Rough figures, taken from calculations and perturbed at random.

Density functional theory with approximate DFT (r2SCAN) puts the migration barrier (in all three dimensions) for S migration by the interstitial mechanism in BAs (F-43m, zinc-blende, charge 0) at 0.97 eV.
Based on approximate DFT (r2SCAN), the transition level above valence band (+5/+4) for calcium substituting for hafnium complexed with nitrogen substituting for oxygen in m-HfO2 (remark: the host may rearrange around Ca_Hf–N_O(+5); Ca_Hf–N_O(+5) may not be converged; the host may rearrange around Ca_Hf–N_O(+4); Ca_Hf–N_O(+4) may not be converged) is estimated at -0.37 eV.
What does approximate DFT (r2SCAN) give for the upper bound on the migration barrier (in all three dimensions) of In migration by the vacancy mechanism in TiSi2 (Fddd, C54, on Ti's site, paired with a vacancy of Ti)? about 4.1 eV.
We report the approximate HSE06 with spin–orbit coupling shift of the electron barrier for Ga for Ge in the film (site 11, with 8 Ti and 1 Ge as neighbours) at a contact of amorphous Ti0.50Ge0.50 on Ge, sample 1 as about -0.11 eV.
The value we adopt for the approximate hybrid DFT (HSE06) segregation energy (from the interior of GaN) of AlN on (0001) GaN with Te substitution for N at the interface (2.85×10¹⁴/cm²) is 0.0 eV.
According to approximate dielectric-dependent hybrid with spin–orbit coupling, the hole barrier from the first layer into the second for β-AlIn0.25Ga0.75O3/β-Al0.75In0.5Ga0.75O3 on β-Ga2O3(010) (remark: this method failed a lab check: barrier for holes) equals -0.20 eV.
The entry for B substituting for Ge at the interface between GaAs and the Ge(001) substrate (0.78×10¹⁴/cm²) records the approximate DFT (r2SCAN) segregation energy (from the interior of Ge) as about -0.06 eV.
